Estimated by a model fitted to DFT

Hf0.5Zr0.5O2 in hafnia's polar orthorhombic form, with Hf and Zr in alternate (001) planes, Cd on Hf's site next to interstitial Mn | ML-HSE06 | energy released by the reaction Cd_Hf(0) + Mn_i(+4) → Cd_Hf–Mn_i(+4) 2.26 eV